crystal  space group  case  method  remark  result
tetragonal AgGaSiS4  I-4  magnesium incorporated on the gallium sublattice  ML-r²SCAN with HSE06 band edges  further charges may be stable  transition level above valence band (0/-1) 0.6 eV
tetragonal In10Ge3Mo12C9  P-42m  -  ML-r²SCAN  -  resistivity at 300 K 58 μΩ cm